Zn2PO4F [No. 15], fluorine vacancy (V(F)) diffusion, ion charge: -1, path: the easiest
functional: ML-HSE06 on a learned potential's paths
migration barrier: 0.68 eV

CdLiNaBr4 [No. 74], lithium vacancy (V(Li)) diffusion, ion charge: 1, path: the easiest
functional: ML-r2SCAN+rVV10 on a learned potential's paths
migration barrier: 0.24 eV

Mn2NaBaO4 [No. 43], Mn(i) migration, ion charge: 1, path: the easiest
functional: ML-HSE06 on a learned potential's paths
migration barrier: 0.96 eV

Bi2Sr2O5 [No. 14], strontium vacancy (V(Sr)) diffusion, ion charge: 2, path: the easiest
functional: ML-HSE06 on a learned potential's paths
migration barrier: 1.13 eV

Ga2Ba3O6 [No. 139], oxygen vacancy (V(O)) diffusion, ion charge: -2, path: the easiest
functional: ML-HSE06 on a learned potential's paths
migration barrier: 0.62 eV

BAl7 [No. 187], aluminum vacancy (V(Al)) diffusion, path: the easiest
functional: ML-r2SCAN on a learned potential's paths
migration barrier: 0.61 eV

BaCo2N2 [I4/mcm], N migration by the interstitial mechanism, path: the easiest
functional: ML-r2SCAN on a learned potential's paths
migration barrier: 1.28 eV

ZrCaO3 [No. 62], calcium vacancy (V(Ca)) diffusion, ion charge: 2, path: the easiest
functional: ML-HSE06 on a learned potential's paths
migration barrier: 2.78 eV

ordered BeTe0.875Se0.125 [No. 164], Be(i) migration, ion charge: 2, path: the easiest
functional: ML-r2SCAN+rVV10 on a learned potential's paths
migration barrier: 0.50 eV

CaLa2FeO6 [P-1], Fe migration by the interstitial mechanism, charge: 3, path: the easiest
functional: ML-r2SCAN+U on a learned potential's paths
migration barrier: 0.95 eV

Ni2Sb3 [No. 164], Sb(i) migration, path: the easiest
functional: ML-r2SCAN on a learned potential's paths
migration barrier: 0.41 eV

MgCa2N2 [No. 14], magnesium vacancy (V(Mg)) diffusion, ion charge: 2, path: the easiest
functional: ML-HSE06 on a learned potential's paths
migration barrier: 1.53 eV